compound	symmetry	theory	mean electron effective mass [electron masses]
Ge2 Li1 N3	No. 36	ML-r2SCAN	0.31
calcium aluminum tantalum sulfide (CaAlTaS5)	No. 15	ML-r2SCAN	0.53
manganese gold oxide (MnAuO3)	No. 11	ML-r²SCAN+U	1.64
thallium chromium sulfide (TlCr3S5)	No. 138	ML-r2SCAN	1.89
Ca1 N7 Si4 Y1	No. 186	ML-r2SCAN	0.51
rubidium calcium protactinium sulfide (Rb3Ca2PaS6)	No. 12	ML-r²SCAN+rVV10	19.6
Ba2BiPuO6	C2/m	ML-r²SCAN+rVV10	9.9
B2 F2 O12 P3 Sr2	No. 2	ML-r²SCAN+U	10.7